According to ML-r2SCAN with HSE06 band edges, Dy on Si's site in Dy3AgSiSe7 (space group P63) (remark: further charges may be stable; 4f levels left out) has a transition level above valence band (0/-1) of 0.29 eV.

According to ML-HSE, a Vac(O) center in C17H15BrO2S (space group P-1) (remark: further charges may be stable) has a transition level above valence band (0/-1) of 3.62 eV.

At the ML-DD-RSH-CAM level, a Sc(Al) center in Ag2Al2S3Te (space group C2) (remark: further charges may be stable) shows a transition level above valence band (0/-1) of 2.83 eV.

At the ML-r2SCAN with HSE06 band edges level, an Al(Sn) center in Bi4O12Sn3 (space group P1) (remark: further charges may be stable) shows a transition level above valence band (0/-1) of 0.74 eV.

According to ML-r2SCAN with HSE06 band edges, a Ti(i) center in cesium tetratitanate (Cs2Ti4O9) (space group C2/m) (remark: further charges may be stable) has a transition level above valence band (0/-1) of 4.48 eV.

According to ML-r2SCAN+rVV10 with HSE06 band edges, a Fe(Ag) center in AgS7Sc5Se (space group Pca2_1) (remark: further charges may be stable) has a transition level above valence band (0/-1) of 1.92 eV.

At the ML-DD-RSH-CAM level, a F(Se) center in germanium diselenide (GeSe2) (space group Fdd2) (remark: further charges may be stable) shows a transition level above valence band (0/-1) of 1.89 eV.

At the ML-HSE level, Cu on Ti's site in Ba2TiO4 (space group P21/c) (remark: further charges may be stable) shows a transition level above valence band (0/-1) of 1.91 eV.

According to ML-HSE, a Vac(K) center in CuKS3U (space group P2_1) (remark: further charges may be stable) has a transition level above valence band (0/-1) of 0.19 eV.

According to ML-r2SCAN+rVV10 with HSE06 band edges, an As(Se) center in Bi4P6Se18 (space group P-1) (remark: further charges may be stable) has a transition level above valence band (0/-1) of 0.62 eV.

According to ML-r2SCAN with HSE06 band edges, a Vac(Sn) center in Cd2P4SiSn (space group I-4) (remark: further charges may be stable) has a transition level above valence band (0/-1) of 1.62 eV.

According to ML-DD-RSH-CAM, Th on Ag's site in K2AgSbO4 (space group P4/mmm) (remark: further charges may be stable) has a transition level above valence band (0/-1) of 3.01 eV.

According to ML-r2SCAN with HSE06 band edges, a Sb(Sn) center in S5SnY2 (space group Pbam) (remark: further charges may be stable) has a transition level above valence band (0/-1) of 0.68 eV.

According to ML-HSE, a Fe(Sn) center in tin(IV) sulfide (SnS2) (space group P6_3mc) (remark: further charges may be stable) has a transition level above valence band (0/-1) of 1.32 eV.

According to ML-r2SCAN with HSE06 band edges, a C(N) center in β-lithium nitridoborate (remark: further charges may be stable) has a transition level above valence band (0/-1) of 1.80 eV.

According to ML-HSE, N on Se's site in Cu2ZnSiSe2S2 (space group C2) (remark: further charges may be stable) has a transition level above valence band (0/-1) of 0.39 eV.

According to ML-HSE, N on Sb's site in NaSbS2 (space group C2/c) (remark: further charges may be stable) has a transition level above valence band (0/-1) of 0.80 eV.

According to ML-HSE, a Ba(K) center in IK3O5 (space group Cmcm) (remark: further charges may be stable) has a transition level above valence band (0/-1) of 3.30 eV.

According to ML-r2SCAN with HSE06 band edges, a Li(Be) center in As2BeHf (space group I-42d) (remark: further charges may be stable) has a transition level above valence band (0/-1) of 0.05 eV.

At the ML-HSE level, a F(Te) center in Co3Te4Zn (space group P-43m) (remark: further charges may be stable) shows a transition level above valence band (0/-1) of 1.01 eV.

At the ML-r2SCAN with HSE06 band edges level, a Vac(Ti) center in GeNi2SiTi2 (space group Pm) (remark: further charges may be stable) shows a transition level above valence band (0/-1) of 0.35 eV.

At the ML-DD-RSH-CAM level, Ga on Ge's site in Ge3TeSe2 (space group P3m1) (remark: further charges may be stable) shows a transition level above valence band (0/-1) of 0.06 eV.

At the ML-HSE level, a Vac(Hf) center in CuHfKSSe2 (space group Cmcm) (remark: further charges may be stable) shows a transition level above valence band (0/-1) of 0.18 eV.

According to ML-HSE, a Ti(Ta) center in Ba5O15Ta4 (space group P-3m1) (remark: further charges may be stable) has a transition level above valence band (0/-1) of 0.86 eV.